# Predictions of a model fitted to DFT for possibly hypothetical materials (not calculations)

| crystal | symmetry | theory | surface energy [J/m²] |
|---|---|---|---|
| orthorhombic Ti6AlNiO(010) | Pmn2_1, orthorhombic | ML-r2SCAN | 2.13 |